Rough figures, taken from calculations and perturbed at random

* bixbyite In2O3 (Ia-3), N on O's site next to Sn on In's site: approximate hybrid DFT (HSE06) (remark: N_O–Sn_In(+5) has rearranged away from the named sites; the host may rearrange around N_O–Sn_In(+5); N_O–Sn_In(+5) may not be converged) binding energy (positive if they attract) (N_O(+4) + Sn_In(+1) → N_O–Sn_In(+5)) -1.59 eV
* zincite (zinc(II) oxide), Zn vacancy complexed with a Si dopant on a Zn site: approximate hybrid DFT (HSE06) binding energy (positive if they attract) (Fermi level at mid-gap) 2.01 eV
* diamond cubic elemental silicon (Fd-3m), substitutional N impurity complexed with a substitutional C impurity: approximate hybrid DFT (HSE06) binding energy (positive if they attract) (C_Si(0) + N_Si(-1) → C_Si–N_Si(-1)) 1.43 eV
* wurtzite GaN (P63mc), interstitial F next to interstitial F: approximate hybrid DFT (HSE06) (remark: F_i can rearrange into a lower defect) binding energy (positive if they attract) (Fermi level at the conduction band's bottom) -0.28 eV
* wurtzite aluminium nitride, N vacancy complexed with a S dopant on a N site: approximate hybrid DFT (HSE06) binding energy (positive if they attract) (S_N(+1) + v_N(0) → S_N–v_N(+1)) 0.06 eV
* tetragonal SrTiO3 (I4/mcm), La on Sr's site next to Mg on Ti's site: approximate hybrid DFT (HSE06) (remark: sensitive to the host's soft mode; the perfect host can distort, which the reference lacks; the host may rearrange around La_Sr–Mg_Ti(+1); the host may rearrange around Mg_Ti(0)) binding energy (positive if they attract) (La_Sr(+1) + Mg_Ti(0) → La_Sr–Mg_Ti(+1)) 0.31 eV
* alpha-aluminium oxide (R-3c), La dopant on an Al site complexed with a Ge dopant on an Al site: approximate hybrid DFT (HSE06) binding energy (positive if they attract) (Ge_Al(+1) + La_Al(0) → Ge_Al–La_Al(+1)) -0.34 eV
* hafnon (hafnium orthosilicate), Si-on-Hf antisite defect complexed with an Al dopant on a Si site: approximate hybrid DFT (HSE06) (remark: Al_Si–Si_Hf can rearrange into a lower defect) binding energy (positive if they attract) (Al_Si(-1) + Si_Hf(0) → Al_Si–Si_Hf(-1)) 0.67 eV
* alpha-quartz silicon dioxide, C dopant on a Si site complexed with a C dopant on a Si site: approximate hybrid DFT (HSE06) (remark: C_Si–C_Si(0) may not be converged) binding energy (positive if they attract) (between neutral defects) -0.98 eV
* hafnium dioxide (Pca21), Sc dopant on a Hf site complexed with a Sc dopant on a Hf site: approximate hybrid DFT (HSE06) binding energy (positive if they attract) (Sc_Hf(0) + Sc_Hf(0) → Sc_Hf–Sc_Hf(0)) 1.07 eV
* β-Ga2O3 (C2/m), Be on Ga's site next to Fe on Ga's site: approximate hybrid DFT (HSE06) binding energy (positive if they attract) (between neutral defects) 0.59 eV
* beta-carborundum, N dopant on a C site complexed with a B dopant on a C site: approximate hybrid DFT (HSE06) binding energy (positive if they attract) (B_C(0) + N_C(+1) → B_C–N_C(+1)) -0.24 eV
* hexagonal lanthanum(III) oxide, O vacancy complexed with a Zr dopant on a La site: approximate hybrid DFT (HSE06) binding energy (positive if they attract) (Fermi level at the host's own trapped hole's level) 0.85 eV
* 2H-MoS2 (P63/mmc), P on S's site next to P on S's site: approximate hybrid DFT (HSE06) (remark: P_S–P_S(0) has its parts in two layers) binding energy (positive if they attract) (P_S(-1) + P_S(-1) + 2 h⁺ → P_S–P_S(0)) 0.44 eV
* h-BN (P63/mmc), N on B's site next to interstitial H: approximate hybrid DFT (HSE06) (remark: the host may rearrange around N_B(-1)) binding energy (positive if they attract) (N_B(-1) + H_i(-1) → N_B–H_i(-2)) 1.24 eV
* monoclinic ZrO2 (P21/c), N on O's site next to Ti on Zr's site: approximate hybrid DFT (HSE06) binding energy (positive if they attract) (N_O(+4) + Ti_Zr(0) → N_O–Ti_Zr(+4)) 0.82 eV
* α-quartz GeO2 (P3121), Al on Ge's site next to Hf on Ge's site: approximate hybrid DFT (HSE06) binding energy (positive if they attract) (Al_Ge(0) + Hf_Ge(0) → Al_Ge–Hf_Ge(0)) -0.06 eV
* InGaZnO4 (P2/m), Sn on In's site next to a vacancy of Zn, an ordered alloy: approximate hybrid DFT (HSE06) (remark: Sn_In–v_Zn can rearrange into a lower defect) binding energy (positive if they attract) (Sn_In(+1) + v_Zn(-2) → Sn_In–v_Zn(-1)) 0.36 eV
* cubic indium(III) phosphide (F-43m), P vacancy complexed with the In vacancy: approximate hybrid DFT (HSE06) (remark: v_In(0) can rearrange into a lower defect; the host may rearrange around v_In(0); v_In can rearrange into a lower defect) binding energy (positive if they attract) (Fermi level at the valence band's top) 1.32 eV
* rutile titania (P42/mnm), Nb dopant on a Ti site complexed with an Al dopant on a Ti site: approximate hybrid DFT (HSE06) (remark: sensitive to the host's soft mode) binding energy (positive if they attract) (Al_Ti(-1) + Nb_Ti(+1) → Al_Ti–Nb_Ti(0)) -0.26 eV
* C-type yttrium(III) oxide, interstitial H atom complexed with a Zr dopant on an Y site: approximate hybrid DFT (HSE06) binding energy (positive if they attract) (Zr_Y(+1) + H_i(+1) → Zr_Y–H_i(+2)) 0.04 eV
* disilicon dinitride oxide (Cmc21), C dopant on a N site complexed with a B dopant on a Si site: approximate hybrid DFT (HSE06) (remark: B_Si–C_N can rearrange into a lower defect) binding energy (positive if they attract) (between neutral defects) 0.34 eV
* zincblende gallium(III) arsenide (F-43m), Sn dopant on a Ga site complexed with an In dopant on a Ga site: approximate hybrid DFT (HSE06) binding energy (positive if they attract) (In_Ga(0) + Sn_Ga(+1) → In_Ga–Sn_Ga(+1)) 0.4 eV
* diamond-cubic germanium (Fd-3m), substitutional Si impurity complexed with a substitutional Bi impurity: approximate hybrid DFT (HSE06) binding energy (positive if they attract) (between neutral defects) -0.36 eV